Estimates from a network trained on simulations for materials that may not exist:

ML-DFT (r2SCAN) predicts that Nb4O15SiSr3 (Pnnm) has a shear modulus of 61 GPa.
ML-r²SCAN+rVV10 with HSE06 band edges gives the P4/nmm PrOCl(001)/F-43m SiGe(110) heterojunction (remark: 4f levels left out) a valence offset (film less substrate) of -3.0 eV.
ML-r²SCAN with HSE06 band edges predicts that the point defect F(O) in ordered Ba0.5Sr0.5SO3 (C2/c) (at the allowed chemical potentials that minimize its formation energy) (remark: further charges may be stable) has a formation energy with Fermi level in mid gap of 1.6 eV.
ML-r²SCAN+rVV10 with HSE06 band edges predicts that Ti(10-11)/MoSe2 monolayer (remark: this method failed a lab check) has an electron barrier of 0.9 eV.
ML-r²SCAN+rVV10 predicts that Rh2ZrTe4 (C2/m) has a shear modulus of 38 GPa.
ML-r²SCAN with HSE06 band edges predicts that the AlGaN2(000-1)/Ag3Sn interface (remark: this method failed a lab check) has an electron barrier of 2.8 eV.
ML-DFT (r2SCAN) predicts that amorphous Zr0.52Fe0.25Co0.21Nb0.02 (remark: a learned potential made the glass; the modulus is about 15% above a fully relaxed glass's) has a Young's modulus of 83 GPa.
ML-r²SCAN+U+rVV10 predicts that CaCr2O8Sc(101) (I-4m2) has a surface energy of 0.7 J/m2.
ML-DFT (r2SCAN) predicts that B2Sc2Se (R-3m) has a plasma frequency of 3.2 eV.
ML-hybrid DFT (HSE06) gives C7H11N3O4 (P2_1) an electronic permittivity of 2.5.
ML-hybrid DFT (HSE06) gives Al on Mg's site in SrMgMnCdSe4 (P-1) (remark: further charges may be stable) a transition level above valence band (+1/0) of 2.3 eV.
ML-r²SCAN+rVV10 predicts that ZrC(100)/InSe monolayer has a unrelaxed work of separation of 0.5 J/m².
ML-r²SCAN+rVV10 with HSE06 band edges predicts that R-3m Sr3P2O8(0001) with a P6_3/mmc Ti(0001) overlayer (remark: this method failed a lab check) has an electron barrier of 2.1 eV.
ML-GW (G₀W₀@r²SCAN) gives Al8As7P (F-43m) a predicted band gap of 2.4 eV.
ML-DFT (r2SCAN) gives V3CuMn (I4mm) a formation energy of 0.0 eV/atom.
ML-DFT (r2SCAN) gives a dilute Ta solute in Au (Fm-3m) a heat of solution from its element of 0.4 eV.
ML-DFT (r2SCAN) predicts that the neutral point defect v(N) in N8Ti7V (Fm-3m) (N-rich growth conditions) has a formation energy of 2.9 eV.
ML-hybrid DFT (HSE06) predicts that PdTa5 (P3m1) has a predicted band gap of 0.0 eV.
ML-r²SCAN+rVV10 gives amorphous Te-Y (20 at.% Y, balance Te) (remark: a learned potential made the glass) a density of 5.5 g/cm³.
ML-r²SCAN+rVV10 predicts that Na(110)/LaInO3(100) (remark: this method failed a lab check) has a work of separation of 1.1 J/m².
an ML model of a dielectric-dependent hybrid with spin–orbit coupling predicts that the junction between YGa0.75Sc0.25O3 and LaAl0.75Ga0.25O3, pseudomorphic on YGa0.75Sc0.25O3(001) (remark: this method failed a lab check) has an electron barrier from the first layer into the second of -0.7 eV.
ML-DFT (r2SCAN) predicts that amorphous SiO2/HfO2 with an oxide layer of 75% Ho and 25% Lu (remark: a learned potential made the glass; this method failed a lab check; the HfO2 is largely crystalline) has a threshold shift of -0.31 V.
ML-DFT (r2SCAN) predicts that Cd2InLiSe4 (Pc) has an electronic permittivity by r2SCAN of 5.8.
ML-hybrid DFT (HSE06) gives the point defect Te(i) in Rb2Te (Fm-3m) (remark: further charges may be stable) a transition level above valence band (0/-1) of 2.1 eV.